Surrogate-model predictions

ML-predicted r2SCAN+rVV10 predicts that a tetragonal Nb3Si(100)/trigonal germanium dioxide (01-11) junction (remark: this method failed a lab check: work of separation) has a work of separation of 3.04 J/m². ML-predicted r2SCAN+rVV10 predicts that a NiAs-type rhodium monotelluride (10-10)/orthorhombic nickel germanide (001) junction has a work of separation of 1.59 J/m². ML-predicted r2SCAN+rVV10 gives a rhombohedral lanthanum aluminate (01-12)/Ruddlesden-Popper Ca3Ti2O7(100) junction a work of separation of 1.24 J/m². ML-predicted r2SCAN+rVV10 gives a fcc silver(100)/L12 CuAu3(111) junction a work of separation of 2.31 J/m². ML-predicted r2SCAN+rVV10 predicts that an orthorhombic scandium monosilicide (010)/titanium disilicide (001) (Fddd) junction has a work of separation of 2.59 J/m². ML-predicted r2SCAN+rVV10 gives an orthorhombic copper germanium telluride (010)/cubic LuPd(111) junction a work of separation of 2.12 J/m². ML-predicted r2SCAN+rVV10 predicts that I4/mmm Mn3Ga(001) on Fm-3m CaO(100) (remark: this method failed a lab check: work of separation) has a work of separation of 1 J/m². ML-predicted r2SCAN+rVV10 gives Fm-3m Ir(100) on Fd-3m YIr2(110) a work of separation of 4.73 J/m². ML-predicted r2SCAN+rVV10 predicts that an orthorhombic titanium digermanide (001)/rhombohedral titanium(III) oxide (0001) junction has a work of separation of 2.46 J/m². ML-predicted r2SCAN+rVV10 predicts that a cubic Co2MnSi(111)/monoclinic zinc tungstate (110) junction (remark: this method failed a lab check: work of separation) has a work of separation of 2.22 J/m². ML-predicted r2SCAN+rVV10 gives a rhombohedral diyttrium carbide (10-14)/cubic AuZn(110) junction a work of separation of 2.5 J/m². ML-predicted r2SCAN+rVV10 predicts that a fcc gold(100)/trigonal AgScSe2(10-10) junction (remark: this method failed a lab check: work of separation) has a work of separation of 1.25 J/m². ML-predicted r2SCAN+rVV10 gives an ilmenite-type calcium stannate (01-12)/hexagonal aluminum nitride (0001)A junction a work of separation of 2.4 J/m². ML-predicted r2SCAN+rVV10 gives a tetragonal dinickel boride (101)/hexagonal molybdenum monocarbide (10-10) junction a work of separation of 4.54 J/m². ML-predicted r2SCAN+rVV10 gives a cubic lanthanum monoselenide (100)/cubic ruthenium monosilicide (100) junction (remark: this method failed a lab check: work of separation) a work of separation of 2.24 J/m². ML-predicted r2SCAN+rVV10 predicts that the magnesium(0001)–Pb-terminated lead titanate (100) interface (remark: this method failed a lab check: a work of adhesion's change between two substrates) has a work of separation of 0.65 J/m². ML-predicted r2SCAN+rVV10 gives a cubic LaMg2(100)/tetragonal lead chlorofluoride (001) junction (remark: this method failed a lab check: work of separation) a work of separation of 1.16 J/m². ML-predicted r2SCAN+rVV10 gives a tetragonal Ba2Nb5O9(001)/hexagonal CaIn2P2(10-10) junction (remark: this method failed a lab check: work of separation) a work of separation of 0.65 J/m². ML-predicted r2SCAN+rVV10 predicts that a C15 MgCu2(100)/hexagonal terbium(10-10) junction has a work of separation of 2.69 J/m². ML-predicted r2SCAN+rVV10 gives a cubic iridium(110)/cubic germanium telluride (100) junction (remark: this method failed a lab check: work of separation) a work of separation of 2.97 J/m². ML-predicted r2SCAN+rVV10 gives a cubic sodium fluoride (100)/rhombohedral rubidium iodate (11-20) junction a work of separation of 0.34 J/m². ML-predicted r2SCAN+rVV10 predicts that a tetragonal Ta2Se(001)/tetragonal Ti5Si4(101) junction has a work of separation of 1.09 J/m². ML-predicted r2SCAN+rVV10 predicts that P21/c Co2Al9(001) on Fm-3m MgSe(100) (remark: this method failed a lab check: work of separation) has a work of separation of 0.81 J/m². ML-predicted r2SCAN+rVV10 predicts that a trirutile magnesium bismuthate (110)/cubic gallium phosphide (110) junction has a work of separation of 2.15 J/m². ML-predicted r2SCAN+rVV10 gives the palladium(001)–nickel germanide (111) interface (remark: this method has passed no lab check, and failed one on pairs that react) a work of separation of 3.81 J/m². ML-predicted r2SCAN+rVV10 predicts that a hexagonal nickel antimonide (10-10)/columbite magnesium niobate (100) junction (remark: this method failed a lab check: work of separation) has a work of separation of 0.59 J/m². ML-predicted r2SCAN+rVV10 gives R-3m Bi4Se3(0001) on P6/mmm ThNi2(0001) a work of separation of 2.5 J/m². ML-predicted r2SCAN+rVV10 predicts that a trigonal hafnium disulfide (0001)/cubic rubidium selenide (111) junction has a work of separation of 0.26 J/m². ML-predicted r2SCAN+rVV10 gives a tetragonal tin dioxide (100)/rock-salt strontium polonide (100) junction a work of separation of 1.09 J/m². ML-predicted r2SCAN+rVV10 predicts that a trigonal silica(10-10)/orthorhombic iron diphosphide (010) junction has a work of separation of 2.28 J/m². ML-predicted r2SCAN+rVV10 gives Fm-3m Al(100) on P63/mmc Os(10-11) a work of separation of 5.06 J/m². ML-predicted r2SCAN+rVV10 predicts that a cubic ScPdSb(100)/monoclinic Ag2SiS3(001) junction has a work of separation of 1.45 J/m².